* γ-Ni, vacancy-mediated Ni self-diffusion, path: the easiest: ML-r²SCAN on a learned potential's paths migration barrier 1.19 eV
* Rh7NiSi16 (No. 225), migration of the Si interstitial, path: the easiest: ML-r²SCAN on a learned potential's paths migration barrier 1.34 eV
* MgSc2O4 (No. 227), vacancy-mediated O self-diffusion, ion charge: -2, path: the easiest: ML-HSE06 on a learned potential's paths migration barrier 1.08 eV
* SrMgZnSb2 (P21), Zn migration by the interstitial mechanism, charge: 3, path: the easiest: ML-r²SCAN+rVV10 on a learned potential's paths migration barrier 0.52 eV
* LaMg9Zn3 (No. 12), vacancy-mediated Mg self-diffusion, path: the easiest: ML-r²SCAN on a learned potential's paths migration barrier 0.43 eV
* YAgThTe4 (No. 157), vacancy-mediated Te self-diffusion, ion charge: -2, path: the easiest: ML-r²SCAN+rVV10 on a learned potential's paths migration barrier 1.37 eV
* Cs2LiScSb2 (C2/c), Cs migration by the interstitial mechanism, path: the easiest: ML-r²SCAN on a learned potential's paths migration barrier 0.19 eV
* Sc5La3 (No. 193), vacancy-mediated Sc self-diffusion, path: the easiest: ML-r²SCAN on a learned potential's paths migration barrier 0.62 eV
* Sc2La2Pd15 (No. 166), vacancy-mediated Pd self-diffusion, path: the easiest: ML-r²SCAN on a learned potential's paths migration barrier 1.03 eV
* Zn2SnO4 (No. 95), migration of the Zn interstitial, ion charge: 2, path: the easiest: ML-HSE06 on a learned potential's paths migration barrier 0.36 eV
* Cu3Rh3Ge (No. 63), vacancy-mediated Cu self-diffusion, path: the easiest: ML-r²SCAN on a learned potential's paths migration barrier 0.78 eV
* SrTiO3 (R3m), Sr migration by the vacancy mechanism, charge: 2, path: the easiest: ML-r²SCAN on a learned potential's paths migration barrier 4.01 eV
* Ca2Ni7InP3 (No. 119), vacancy-mediated Ca self-diffusion, path: the easiest: ML-r²SCAN on a learned potential's paths migration barrier 1.04 eV
* Ba6NiAu (P-31c), Ba migration by the vacancy mechanism, path: the easiest: ML-r²SCAN on a learned potential's paths migration barrier 0.45 eV
* MnSn2SbO8 (Cmmm), Sn migration by the vacancy mechanism, charge: 3, path: the easiest: ML-r²SCAN+U on a learned potential's paths migration barrier 2.63 eV
* AlAs (F-43m), Al migration by the vacancy mechanism, charge: 3, path: the easiest: ML-r²SCAN on a learned potential's paths migration barrier 1.78 eV